Output of a DFT surrogate:

Calculations on AgIn$_{2}$NaTe$_{4}$ in P2$_{1}$/m, No. 11 with ML-DFT-r2SCAN yield a compression modulus of 30.3 GPa.
With ML-DFT-r2SCAN, we obtain for Al$_{2}$Ge$_{3}$La$_{2}$ in C2/m, No. 12 a compression modulus of 68 GPa.
Calculations on Mn$_{3}$Nb$_{5}$ in P6$_{3}$/mmc, No. 194 with ML-DFT-r2SCAN yield a compression modulus of 152 GPa.
With ML-DFT-PBEsol, we obtain for As$_{2}$Fe$_{2}$LiNb in Pmma, No. 51 a compression modulus of 124 GPa.
Calculations on Al$_{4}$AuPt$_{4}$Rh$_{2}$Y in I4/mmm, No. 139 with ML-DFT-r2SCAN yield a compression modulus of 181 GPa.
With ML-DFT-r2SCAN, we obtain for Ag$_{2}$Be$_{3}$Mg in P-3m1, No. 164 a compression modulus of 98 GPa.
Calculations on Sn3TeO6 in P63 with ML-r²SCAN+rVV10 yield a compression modulus of 26.9 GPa.
Calculations on C$_{2}$CuTi$_{4}$Zn in P4/mmm, No. 123 with ML-DFT-r2SCAN yield a compression modulus of 160 GPa.